Estimated by a model fitted to DFT

[estimated HSE] hexagonal germanium dioxide, Se_O-C_O associate: pairing energy for neutral pair from neutral constituents (> 0 is attractive) = 1 eV
[ML-predicted HSE] 4H-SiC (P63mc), Ti on C's site next to interstitial N: pairing energy for (Ti_C-N_i)[-] from Ti_C[0] + N_i[-] (> 0 is attractive) = 0.81 eV
[estimated HSE] ordered Hf0.5Zr0.5O2 (Pc), Si_Zr-Ba_Hf associate, long-range-ordered alloy: pairing energy for EF at the CBM (> 0 is attractive) = -0.02 eV
[ML-estimated HSE] anatase (titanium dioxide), Mo_Ti-B_Ti associate: pairing energy for (B_Ti-Mo_Ti)[0] from B_Ti[-] + Mo_Ti[+] (> 0 is attractive) = 0.31 eV